# Properties predicted by machine learning

[ML-r2SCAN meta-GGA] Li1 Mg1 Sn1 (Pbca): electrical resistivity at 300 K = 39.6 micro-ohm cm
[ML-r2SCAN+rVV10] C20H28Ag2N4O10S2 (P-1): K0 = 19.4 GPa